Approximate values from a learned model (not calculations)

LiTl3Pu2S6 [C2/m]
functional: ML-r²SCAN+rVV10
effective mass of holes: 1.16 mₑ

AgSbBr3Cl3 [C2]
functional: ML-r²SCAN+rVV10
electron band mass: 0.77 mₑ

junction between In₀.₁₈₇₅Ga₀.₈₁₂₅As₀.₂₅P₀.₅₆₂₅Sb₀.₁₈₇₅ and GaSb₀.₅As₀.₅, (001) orientation, at the in-plane lattice constant of GaSb
functional: ML-HSE06+SOC
remark: this method failed a lab check
conduction band lineup (GaAs₀.₅Sb₀.₅ measured from In₀.₁₈₇₅Ga₀.₈₁₂₅As₀.₂₅P₀.₅₆₂₅Sb₀.₁₈₇₅): 0.05 eV

Pt host with F solute at T = 850 K
functional: ML-r²SCAN
grain boundary segregation free energy: -0.58 eV

amorphous Si78Al22 oxynitride with 73% N
functional: ML-r²SCAN with HSE06's shift
remark: a learned potential made the glass; this method failed a lab check
estimated Tauc band gap: 4.85 eV

amorphous cobalt-zirconium-aluminum-silicon (71 at.% Co, 19 at.% Zr, 8 at.% Al and 2 at.% Si)
functional: ML-r²SCAN
remark: a learned potential made the glass
formation energy per atom: -0.10 eV atom⁻¹

Fm-3m LiCl(100) on Cmce KO(010)
functional: ML-r²SCAN+rVV10 with HSE06 band edges
valence band lineup (LiCl measured from KO): -3.23 eV

amorphous Nb83Ta11W6 oxide
functional: ML-r²SCAN+rVV10
remark: a learned potential made the glass
Young's modulus of elasticity: 61 GPa

ML BiOI in contact with Rh(111)
functional: ML-r²SCAN+rVV10 with HSE06 band edges
remark: this method failed a lab check
Schottky barrier Φn: -0.41 eV

monoclinic Cs₆Gd₂Ge₃Cl₂₄ [C2/m, No. 12], (101̄) face
functional: ML-r²SCAN+rVV10
E_surf: 0.19 J/m2

orthorhombic Ce₉Al₆P₈N₄ [Immm, No. 71], (011) face
functional: ML-r²SCAN
E_surf: 1.07 J/m2

amorphous gallium-indium (81 at.% Ga and 19 at.% In)
functional: ML-r²SCAN with HSE06's shift
remark: a learned potential made the glass; this method failed a lab check
estimated Tauc band gap: 0.96 eV

monoclinic Cs₂Be₂AsP [Cm, No. 8]
functional: ML-r²SCAN+rVV10
incompressibility: 32.0 GPa

Mg10Si5Sn2Ge3N20 [P-1]
functional: ML-G0W0 with spin-orbit coupling
estimated energy band gap: 4.17 eV

KZnF₃(110)/GaAs(110), fit 2
functional: ML-r²SCAN+rVV10
remark: this method failed a lab check
work per unit area to separate the interface into two free surfaces: 0.86 J/m2

monoclinic Sm₈O₉Se₃ [P2₁/m, No. 11], (001) face
functional: ML-r²SCAN
E_surf: 0.78 J/m2